Estimated by a model fitted to DFT

Q: What does ML-predicted HSE06 give for a complex of substitutional Se on the O site and an extra F atom between lattice sites at nearest-neighbour separation in α-Al2O3 (R-3c)?
A: The stabilization energy of the pair in Se_O(+3) + F_i(+1) → Se_O–F_i(+4) is 1.31 eV.

Q: What does surrogate HSE06 give for Se substituting for O immediately neighbouring an extra K atom between lattice sites in monoclinic HfO2 (P21/c) (remark: shallow levels aren't counted)?
A: The location of ε(+3/+1) above the valence band edge is 1.67 eV.

Task: estimate the ML-HSE06 result for one Fe atom in an interstitial position in the first coordination shell of Ba substituting for Y in bixbyite Y2O3.
Answer: neutral-state association energy 3.49 eV

Task: estimate the surrogate HSE06 result for interstitial Cr as a nearest neighbour of the As-on-Ge substitution in diamond-cubic Ge (remark: shallow levels aren't counted).
Answer: +1/0 level, VBM-referenced 0.72 eV

Task: estimate the ML-HSE06 result for a nearest-neighbor pair of interstitial Na and Lu at a Si site in 4H-SiC.
Answer: binding energy evaluated at the valence band's top 0.3 eV

Q: What does surrogate HSE06 give for the B_Al-Mn_Al complex in wurtzite AlN?
A: The energy released by the reaction B_Al(0) + Mn_Al(+2) → B_Al–Mn_Al(+2) is 0.45 eV.

Task: estimate the ML-predicted HSE06 result for a complex of a silicon atom occupying a nitrogen site and a Zr_Ga substitution in wurtzite GaN (P63mc).
Answer: binding energy (Fermi level at the conduction band's bottom) 0.45 eV

Q: What does estimated HSE06 give for interstitial Fe atoms in charge state 0 in SiO2 (P3221) (α-quartz)?
A: The migration barrier is 0.25 eV.

Q: What does estimated HSE06 give for a single As atom replacing Mg in the first coordination shell of Sn substituting for Mg in MgO (Fm-3m)?
A: The reaction energy gain for As_Mg(+1) + Sn_Mg(+2) → As_Mg–Sn_Mg(+3) is -0.43 eV.

Task: estimate the estimated HSE06 result for substitutional Si on the Sb sublattice beside P on the Ga site in zinc-blende GaSb (F-43m) (remark: shallow levels aren't counted).
Answer: ε(+1/-1) above the valence band maximum 0.64 eV

Q: What does ML-estimated HSE06 give for As substituting for In as a nearest neighbour of Si on the In sublattice in zinc-blende InP (F-43m)?
A: The binding energy (positive if they attract) (Fermi level at the conduction band's bottom) is 0.19 eV.

Task: estimate the ML-HSE06 result for substitutional Fe on the Ga site next to one P atom in place of a host O atom in beta-Ga2O3 (remark: shallow levels aren't counted).
Answer: ε(0/-1) measured down from the conduction band edge 1.35 eV

Task: estimate the surrogate HSE06 result for a nearest-neighbor pair of interstitial fluorine and a S_O substitution in monoclinic ZrO2.
Answer: binding energy with pair and constituents neutral 1.32 eV

Task: estimate the ML-predicted HSE06 result for interstitial Cr paired with a N interstitial in zinc-blende GaP (remark: shallow levels aren't counted).
Answer: +1/0 ionization level above the VBM 0.94 eV

Q: What does ML-estimated HSE06 give for the nearest-neighbour configuration of the Be_i defect and Cl occupying one As site in zinc-blende GaAs (F-43m)?
A: The binding energy (positive if they attract) (Cl_As(0) + Be_i(0) → Cl_As–Be_i(0)) is 0.9 eV.

Task: estimate the estimated r2SCAN result for the +1 state of the interstitial Al atom in zircon, ZrSiO4.
Answer: migration barrier 1.3 eV

Task: estimate the ML-estimated HSE06 result for the nearest-neighbour configuration of I at a site normally held by O and In substituting for Ti in rutile TiO2.
Answer: pair binding energy (I_O(+3) + In_Ti(+1) → I_O–In_Ti(+4)) 0.55 eV

Task: estimate the ML-estimated HSE06 result for Sc on Si's site next to Si on N's site in β-Si3N4.
Answer: fixed-charge binding energy (q = +4) 5.84 eV

Task: estimate the ML-HSE06 result for a complex of Mg on the B site and Y at a B site in hexagonal BN (remark: shallow levels aren't counted).
Answer: +2/+1 level, VBM-referenced 0.21 eV

Task: estimate the ML-predicted HSE06 result for a nearest-neighbor pair of P replacing an O atom and C at an O site in hexagonal La2O3 (P-3m1) (remark: shallow levels aren't counted).
Answer: thermodynamic +1/-1 level above the valence band 3.4 eV

Task: estimate the surrogate HSE06 result for substitutional As on the O site next to a vacancy on the La sublattice in rhombohedral LaAlO3.
Answer: Fermi-level-dependent binding energy at the conduction band's bottom 0.09 eV

Q: What does surrogate HSE06 give for Zr substituting for Si beside La at a Si site in hafnon, HfSiO4 (remark: shallow levels aren't counted)?
A: The transition level above valence band (+2/+1) is 0.29 eV.

Task: estimate the ML-estimated HSE06 result for a Cl_i interstitial paired with an O atom at an interstitial site in diamond cubic Si (Fd-3m).
Answer: binding energy (positive if they attract) (Fermi level at the conduction band's bottom) 0.65 eV

Q: What does ML-predicted HSE06 give for the 1NN complex of the Hf_Mo substitutional defect with the P_S substitutional defect in bulk 2H-MoS2?
A: The pair binding energy at total charge 0 is 0.4 eV.